Output of a DFT surrogate for possibly hypothetical materials.

When the monoclinic SrSnSiO5 (010) surface (space group C2/c, #15) is calculated with ML-r2SCAN, the ionization energy is 6.22 eV. We ran ML-r2SCAN on the (10-1) surface of TlTiPO4 (space group P21/m) and found that its ionization energy is 5.06 eV. When the (011) surface of Zr10Al2In3Ni5Au10 (space group P2/c) is calculated with ML-LDA, the work function Φ is 4.35 eV. We ran ML-r2SCAN+rVV10 on orthorhombic Ca4TeSe2S (space group Imma, #74) (remark: without LO-TO splitting) and found that its maximum zone-center phonon frequency (no LO-TO splitting) is 258 cm⁻¹. When a Na(110) coating on matlockite-type LaOCl(001) is calculated with ML-r2SCAN+rVV10 with HSE06 band edges, the Schottky barrier to the conduction band is 0.50 eV. When hexagonal lithium sulphide (space group P6_3/mmc, #194) is calculated with ML-r2SCAN, the hole mass is 0.95 m₀. When monoclinic Cd(Cl2PO2)2 (space group C2/c, #15) is calculated with ML-r2SCAN and r2SCAN+rVV10, the electronic dielectric constant is 2.67. When the Zr(0001)/ML arsenene contact is calculated with ML-r2SCAN+rVV10 with HSE06 band edges (remark: this method failed a lab check), the Schottky barrier to the conduction band is 1.12 eV. When triclinic B14H18Cl2I2N2 (space group P-1, #2) is calculated with ML-HSE06, the estimated VBM–CBM gap is 4.63 eV. When orthorhombic thallium(III) oxychloride (space group Fmm2, #42) is calculated with ML-HSEsol, the estimated VBM–CBM gap is 1.79 eV. When orthorhombic Lu2YN (space group Immm, #71) is calculated with ML-r2SCAN+D4, the ΔEf is -0.96 eV atom⁻¹. When monoclinic Tl3Y2AcS6 (space group C2/m, #12) is calculated with ML-r2SCAN+rVV10, the ΔEf is -1.74 eV atom⁻¹. When the ZrSiS/ML h-BN contact is calculated with ML-r2SCAN+rVV10, the energy per unit area to separate the interface into unrelaxed slabs is 0.28 J/m^2. We ran ML-r2SCAN on ErSi on β-Ga2O3(100) and found that its areal energy density of the interface is -4.16 J/m^2. We ran ML-HSE06 on tetragonal RbNaCd3SnO6 (space group I4mm, #107) and found that its estimated VBM–CBM gap is 1.99 eV. We ran ML-r2SCAN on monoclinic Ti15CrSi16 (space group Cm, #8) and found that its ΔEf is -0.74 eV atom⁻¹. We ran ML-r2SCAN on Zr3In in contact with Ge(001) and found that its areal energy density of the interface is -0.52 J/m^2. When the BaCu–amorphous ZrO2 interface is calculated with ML-r2SCAN (remark: a learned potential made the glass), the work per unit area to separate the interface without relaxation is 2.54 J/m^2. When monolayer GeSe on Co(10-10) is calculated with ML-r2SCAN+rVV10, the energy per unit area to separate the interface into unrelaxed slabs is 3.07 J/m^2. When Sr2AgWO6 (space group C2/m) is calculated with ML-r2SCAN, the direction-averaged coefficient of linear thermal expansion (CLTE) at 300 K is 10.2 ×10⁻⁶ K⁻¹. When cubic aluminium niobate (space group F-43m, #216) is calculated with ML-r2SCAN, the hole mass is 3.02 m₀. We ran ML-r2SCAN+rVV10 on trigonal TmCuZnAs2 (space group P3m1, #156) (T = 300 K) and found that its κL (isotopically pure) is 3.01 W m⁻¹ K⁻¹. When RbCuTeS3 (space group P213) is calculated with ML-evGW0, the estimated VBM–CBM gap is 3.18 eV. We ran ML-r2SCAN+rVV10 on the monoclinic RbKMgSnBr2Cl4 (001) surface (space group P2_1/m, #11) and found that its surface energy σ is 0.20 J/m^2. We ran ML-r2SCAN on Ni5Ga3 in contact with 4H-SiC(0001) and found that its areal energy density of the interface is 1.45 J/m^2. When the orthorhombic Ba2GeS4 (310) surface (space group Pnma, #62) (from the bulk band edges) is calculated with ML-HSE06, the ionization energy is 5.92 eV. When a film of hexagonal Ti(0001) on cubic GeTe(110) is calculated with ML-r2SCAN+rVV10 with HSE06 band edges (remark: this method failed a lab check), the Schottky barrier to the conduction band is 0.22 eV. We ran ML-r2SCAN+rVV10 on the orthorhombic Ag2CdGeSe4 (100) surface (space group Pna2_1, #33) and found that its surface energy σ is 0.36 J/m^2. When tetragonal NH4(HF)4F (space group I4_1/a, #88) is calculated with ML-r2SCAN+rVV10 (remark: without LO-TO splitting), the maximum zone-center phonon frequency (no LO-TO splitting) is 3408 cm⁻¹. We ran ML-HSE06 with spin–orbit coupling on the InxGa1−xAs (x = 0.0625)–AlP1−xSbx (x = 0.375) heterointerface, strained to GaAs (110) (remark: this method failed a lab check) and found that its Ec(AlP0.625Sb0.375) - Ec(In0.0625Ga0.9375As) is -0.07 eV. We ran an ML model of an optimally tuned hybrid with spin-orbit coupling on triclinic Tb2MgS5 (space group P1, #1) (remark: 4f levels left out) and found that its estimated VBM–CBM gap is 1.95 eV. We ran ML-r2SCAN with HSE06 band edges on W-site Ta in wolframite-type zinc tungsten oxide (remark: further charges may be stable) and found that its acceptor ionization energy (0/1-) is 0.90 eV.